Calculated results with some random noise added

Formula; Space group; Case; Functional; Remark; Result
cubic yttrium oxide; -; Zr-F pair (ZrY–FO); approximate HSE06; -; transition level above valence band (0/-1) 5.66 eV
2H-molybdenum disulfide; P6_3/mmc; Cl-C pair (ClS–CS); approximate HSE06; -; binding energy (positive if they attract) (between neutral defects) 0.68 eV
beta-silicon nitride; -; vacancy-Al pair (VN–AlSi); approximate HSE06; -; transition level above valence band (-1/-2) 3.58 eV
monoclinic hafnium oxide; -; H-H pair (H_{i}–H_{i}); approximate HSE06; -; binding energy (positive if they attract) (Fermi level at the host's own trapped hole's level) 0.06 eV
aluminum nitride; -; vacancy-Zn pair (VN–ZnAl); approximate HSE06; -; transition level above valence band (-1/-2) 5.63 eV
zinc oxide; -; H-Si pair (H_{i}–Si_{Zn}); approximate HSE06; -; binding energy (positive if they attract) (between neutral defects) -0.6 eV
gallium nitride; -; vacancy-Mg pair (VN–MgGa); approximate HSE06; -; binding energy (positive if they attract) (Fermi level at mid-gap) 0.8 eV
4H-silicon carbide; -; O-S pair (O_{i}–S_{C}); approximate HSE06; S_C–O_i(+2) is lower with its parts further apart; transition level above valence band (+2/0) 1.82 eV
bromellite (beryllium oxide); -; vacancy-vacancy pair (VBe–VBe); approximate HSE06; v_Be–v_Be can rearrange into a lower defect; transition level above valence band (-1/-2) 2.28 eV
anatase titanium dioxide; -; Mg-Al pair (MgTi–AlTi); approximate HSE06; -; binding energy (positive if they attract) (Al_Ti(-1) + Mg_Ti(-2) → Al_Ti–Mg_Ti(-3)) -0.27 eV
rhombohedral LaAlO3; R-3c; Si on Al's site next to interstitial H; approximate HSE06; Si_Al–H_i(+2) is lower with its parts further apart; binding energy (positive if they attract) (Fermi level at the valence band's top) -0.22 eV
ordered Hf0.5Zr0.5O2; Pc; W-C pair (WHf–CO), alloy with ordered site occupancy; approximate HSE06; "the host may rearrange around C_O–W_Hf(+8); C_O–W_Hf(+8) may not be converged; the host may rearrange around C_O–W_Hf(+6); C_O–W_Hf(+6) may not be converged"; transition level above valence band (+8/+6) 1.44 eV